Q: What does ML-r²SCAN shifted to the HSE06 gap give for trigonal Li4Cu2Te3 (P-3m1, no. 164)?
A: The RI at 589 nm is 2.88.

Q: What does ML-r2SCAN give for rhombohedral Ba6Hf2TiTe3S18 (R3, no. 146)?
A: The estimated volume deformation potential of the minimum direct band gap is 1.69 eV.

Task: estimate the ML-r2SCAN result for W0.61Zr0.09B0.3 glass (remark: a learned potential made the glass).
Answer: average CN 11.7

Q: What does ML-r2SCAN give for monoclinic Ca2GeSb2 (P2_1/c, no. 14)?
A: The electron DOS mass m_de is 0.97 mₑ.

Task: estimate the ML-r2SCAN result for tetragonal La5Ni4Cu (P4/mmm, no. 123).
Answer: 11 component of the elastic stiffness tensor in Voigt notation 90 GPa

Q: What does ML-r²SCAN+rVV10 give for LiAuGeSe3 (Iba2)?
A: The atomic volume is 24.5 Å3/atom.

Q: What does ML-r²SCAN+rVV10 shifted to the HSE06 gap give for monoclinic Bi3PS3 (P2_1/m, no. 11)?
A: The E_onset (direct absorption, α = 10/μm) is 1.13 eV.

Q: What does ML-r2SCAN give for orthorhombic La4Ag3Ga (Pmm2, no. 25)?
A: The wavelength of the reflectance dip is 466 nm.

Q: What does ML-r2SCAN give for RbNbS(AsS4)Cl (P4/nmm)?
A: The estimated volume deformation potential of the minimum direct band gap is 0.83 eV.

Q: What does ML-r2SCAN give for rhombohedral Sc2Pd4CuSn (R-3m, no. 166)?
A: The intensity reflection coefficient at 633 nm is 46.1 %.

Task: estimate the ML-HSE06+SOC result for GaSb/In0.25Al0.75Sb on InAs0.5625P0.4375(001).
Answer: estimated band gap of GaSb 0.65 eV

Task: estimate the ML-r2SCAN result for rhombohedral Mo5Zn2C3 (R-3m, no. 166).
Answer: 44 component of the elastic stiffness tensor in Voigt notation 128.8 GPa

Task: estimate the ML-r2SCAN result for trigonal LaIrCd2 (P-3m1, no. 164).
Answer: resistivity × MFP along the best axis 15.3 ×10⁻¹⁶ Ω m²

Q: What does ML-HSE06 give for triclinic LiYCd2Se4 (P1, no. 1)?
A: The estimated minimum direct energy gap is 2.51 eV.

Task: estimate the ML-r2SCAN result for trigonal Rb3PuNb2S8 (P-3m1, no. 164).
Answer: DFT+SOC formation energy -1.49 eV atom⁻¹

Task: estimate the ML-HSE06, of the electrons alone, at long wavelengths result for triclinic K2GeMoN2O5 (P-1, no. 2).
Answer: birefringence Δn 0.204